ML-r2SCAN+rVV10 predicts that Si12H14N2Br2 [P-1, No. 2] has a predicted Eg of 2.6 eV.

ML-r²SCAN predicts that a film of Nb3Rh on Ge (110) has an interface energy of 0.5 J/m2.

ML-r2SCAN+rVV10 with HSE06 band edges gives the hydrogen interstitial (H_i) in In2WO10Te2 [P21/c, No. 14] (remark: further charges may be stable) a charge-state transition level (1+/0) referenced to the VBM of 3.2 eV.

ML-r2SCAN+rVV10 gives Nb25.1P3.4O71.4 glass (remark: a learned potential made the glass) an energy of formation ΔEf of -2.8 eV/atom.

ML-r²SCAN gives Mn2TiZr [Fm-3m, No. 225] a B0 of 76 GPa.

ML-r²SCAN gives the (101) surface of Fe2WO6 [P42/mnm] a γ_surf of 0.9 J/m2.

ML-r2SCAN+rVV10 with HSE06 band edges gives I4/mmm TiAl3(101) on Pnma Ba3GeO(010) (remark: this method failed a lab check) an Ec − EF at the interface of 0.5 eV.

ML-r2SCAN+rVV10 predicts that YAgRb2Cl6 [P4/n, No. 85] has an effective hole mass of 1.4 m_0.

ML-r²SCAN predicts that a neutral tantalum vacancy defect (VTa) in TaBiS3 [R-3, No. 148] (Ta-rich) has an E_form of 2.4 eV.

ML-r²SCAN gives Si–La–Al–O–N glass (27.2 at.% Si, 4.3 at.% La, 4.3 at.% Al, 58.5 at.% O and 5.8 at.% N) (remark: a learned potential made the glass) a static relative permittivity of 6.8.

ML-DD-RSH-CAM gives Nd on Ag's site in CsAg5Te3 [P42/mnm] (remark: further charges may be stable; 4f levels left out) a charge-state transition level (1+/0) referenced to the VBM of 0.6 eV.

ML-r²SCAN gives the a-SiO2/a-HfO2 heterostructure with a ternary oxide interlayer of 50 cation% Hg and 50 cation% Zr (remark: a learned potential made the glass; this method failed a lab check; the HfO2 is largely crystalline) a Vt shift of -0.56 V.

ML-r2SCAN+U and PBEsol+U gives Pt3Fe7K9O18 [P-1, No. 2] an optical dielectric constant of 4.6.

ML-r2SCAN+rVV10 with HSE06 band edges predicts that niobium substituting for cesium (NbCs) in LiCsCl2 [C2/c, No. 15] (remark: further charges may be stable) has a charge-state transition level (0/1-) referenced to the VBM of 5.5 eV.

ML-r²SCAN gives an Al3Fe/a-HfO2 stack (remark: a learned potential made the glass) an unrelaxed work of adhesion of 1.9 J/m2.

ML-r2SCAN+rVV10 predicts that amorphous Pb43Ge37La20 oxide (remark: a learned potential made the glass) has an elastic modulus of 44 GPa.

ML-r2SCAN+rVV10 with HSE06 band edges predicts that the hexagonal BN (0001)/ZrS3 (001) interface has a valence-band offset (BN minus ZrS3) of 0.1 eV.

ML-r²SCAN gives K22.4Si16.4B6.8O54.3 glass (remark: a learned potential made the glass) a static relative permittivity of 6.2.

an ML model of a dielectric-dependent hybrid+SOC gives β-Al1.25In0.5Ga0.25O3/β-Al0.75Ga1.25O3 on β-Al1.5Ga0.5O3(−201) (remark: this method failed a lab check) a valence-band offset (β-Al1.25In0.5Ga0.25O3 minus β-Al0.75Ga1.25O3) of 0.3 eV.

ML-r2SCAN+rVV10 gives PbBa6O8 [Fm-3m, No. 225] an effective hole mass of 1.6 m_0.

ML-r2SCAN with hybrid band edges gives an a-Ti0.7Zn0.3O1.24N0.31/4H-SiC stack (remark: a learned potential made the glass; this method failed a lab check) a conduction band discontinuity (barrier for electrons) of -0.6 eV.

ML-r2SCAN+rVV10 gives the (102) surface of AlSeI [Pnma] a VBM depth below vacuum of 6.2 eV.

ML-r2SCAN+rVV10 predicts that Bi2Ge3Te6 [Cm, No. 8] has an E_f of -0.1 eV/atom.

ML-r²SCAN predicts that amorphous Si79Sr21 oxynitride with 19% N (remark: a learned potential made the glass) has a per-atom formation energy of -2.6 eV/atom.

ML-r²SCAN predicts that Hf2TaAl3Ca3O14 [P321, No. 150] (remark: without LO-TO splitting) has an ω_max(Γ) of 887 cm^-1.

ML-r²SCAN predicts that Co3NiN [Pm-3m] has a modulus of rigidity (G) of 94 GPa.

ML-r2SCAN+rVV10 predicts that C/N site exchange in NaC2N3 [Cmcm, No. 63] (charge: 0) has an E_f (close antisite pair) of 1.7 eV.

ML-r²SCAN gives Fe2MnSiC (131) [Cmcm, No. 63] a vacuum work function of 4.6 eV.

ML-r²SCAN predicts that a neutral calcium vacancy defect (VCa) in MgPt8Ca3 [R3m, No. 160] (Ca-rich) has an E_form of 3.0 eV.

ML-r²SCAN predicts that Ga/Si site exchange in O2Ga3Si5 [Ibam, No. 72] (charge: 0) has an E_f (close antisite pair) of 0.3 eV.

ML-r2SCAN+rVV10 gives amorphous Fe50Zr20Al16Ca14 oxynitride with 34% N (remark: a learned potential made the glass) a ρ of 4.6 g/cm^3.

ML-r2SCAN+rVV10 predicts that Ba3TeS2 [P-3m1, No. 164] has a me* of 0.4 m_0.